These calculated values have been blurred a little, so none is exact.

Note on the Ge/Si(001) heterojunction: valence band offset (Ge less Si) with approximate HSE is about 0.9 eV.
The approximate r²SCAN result for the valence band offset (In0.25Ga0.75N less GaN) of the In0.25Ga0.75N/GaN(0001) heterojunction is about 0.05 eV.
The valence band offset (Si less Si0.75Ge0.25) for the interface of Si on Si0.75Ge0.25(001) (remark: the alloy is an ordered stand-in), according to approximate r²SCAN, is about -0.1 eV.
Density functional theory with approximate r²SCAN puts the valence band offset (In0.5Al0.5As less InP) for the interface of In0.5Al0.5As on InP(001) at 0.23 eV.
Approximate HSE | the Si0.5Ge0.5/Si(111) heterointerface (remark: the alloy is an ordered stand-in) | valence band offset (Si0.5Ge0.5 less Si) | 0.50 eV
The valence band offset (AlN less GaN) obtained with approximate HSE for the AlN/GaN(0001) heterojunction is -0.36 eV.
Evaluating the valence band offset (In0.5Al0.5P less In0.5Ga0.5P) for the In0.5Al0.5P/In0.5Ga0.5P(001) heterojunction with approximate r²SCAN gives about -0.17 eV.
For a system consisting of the In0.5Ga0.5As/InP(001) heterojunction, the approximate r²SCAN valence band offset (In0.5Ga0.5As less InP) is about 0.5 eV.
The approximate r²SCAN prediction for the valence band offset (In0.25Ga0.75N less GaN) of the In0.25Ga0.75N/GaN(0001) heterojunction is about 0.3 eV.
Evaluating the valence band offset (Al0.25Ga0.75As less GaAs) for the Al0.25Ga0.75As/GaAs(001) heterojunction with approximate r²SCAN gives -0.09 eV.
The approximate HSE functional places the valence band offset (In0.5Ga0.5As less InP) for the In0.5Ga0.5As/InP(001) heterojunction at 0.6 eV.
In the case of the Si0.5Ge0.5/Si(001) heterointerface (remark: the alloy is an ordered stand-in), the valence band offset (Si0.5Ge0.5 less Si) from approximate r²SCAN is about 0.29 eV.
